La₂CoCu₂Ge₆Pd₁₀Pt₃ (No. 1); ML-r2SCAN; absorptive part ε_2 of the interband dielectric function averaged from 800 to 2500 nm: 43.8
Ba₂CeCuSe₆ (No. 225); ML-r2SCAN; absorptive part ε_2 of the interband dielectric function averaged from 800 to 2500 nm: 13.7
Al₂HfS₄ (No. 65); ML-r2SCAN; absorptive part ε_2 of the interband dielectric function averaged from 800 to 2500 nm: 5.3
MoIrAl3 (Cmcm); ML-r2SCAN; absorptive part ε_2 of the interband dielectric function averaged from 800 to 2500 nm: 22.4
Ta₄Ru₅Ge (No. 123); ML-r2SCAN; absorptive part ε_2 of the interband dielectric function averaged from 800 to 2500 nm: 31.4
Ag₂PSe₄ (No. 121); ML-r2SCAN; absorptive part ε_2 of the interband dielectric function averaged from 800 to 2500 nm: 4.9
Ba₂Pd₄SnSb₃ (No. 115); ML-r2SCAN; absorptive part ε_2 of the interband dielectric function averaged from 800 to 2500 nm: 27.2
Zr₂PtGa₂ (No. 12); ML-r2SCAN; absorptive part ε_2 of the interband dielectric function averaged from 800 to 2500 nm: 35.7